Estimated by a model fitted to DFT

* wurtzite gallium mononitride, Li interstitial paired with a Ta substitutional on Ga (Li_i–Ta_Ga): estimated HSE06 hybrid DFT association energy (positive = bound) for Fermi energy at the conduction band edge 0.28 eV
* m-zirconium(IV) oxide, Cr interstitial paired with a vacant O site (Cr_i–Va_O): surrogate HSE06 hybrid DFT association energy (positive = bound) for (Va_O–Cr_i) (q = -1) formed from Va_O (q = 0) + Cr_i (q = -1) 1.28 eV
* HfZrO4 (hafnium zirconate) (space group Pc, no. 7), Se substitutional on O paired with a F substitutional on O (SeO–FO), chemically ordered alloy: surrogate HSE06 hybrid DFT association energy (positive = bound) for Fermi energy at mid-gap 0.23 eV
* 4H-carborundum (space group P63mc, no. 186), Be substitutional on C paired with an Al substitutional on Si (BeC–AlSi): surrogate HSE06 hybrid DFT association energy (positive = bound) for (Al_Si–Be_C) (q = -2) formed from Al_Si (q = -1) + Be_C (q = -1) -0.38 eV
* wurtzite AlN (space group P63mc), As on N's site next to a vacancy of N: ML-predicted HSE06 hybrid DFT association energy (positive = bound) for (As_N–Va_N) (q = -1) formed from As_N (q = 0) + Va_N (q = -1) 1.26 eV
* θ-aluminum(III) oxide (space group C2/m, no. 12), In substitutional on Al paired with a C substitutional on Al (InAl–CAl): ML-estimated HSE06 hybrid DFT association energy (positive = bound) for (C_Al–In_Al) (q = -4) formed from C_Al (q = -2) + In_Al (q = 0) + 2 e⁻ 1.07 eV
* α-quartz silicon(IV) oxide (space group P3221, no. 154), H interstitial paired with a Br substitutional on O (H_i–Br_O): ML-HSE06 hybrid DFT association energy (positive = bound) for (Br_O–H_i) (q = 0) formed from Br_O (q = +1) + H_i (q = -1) 2.78 eV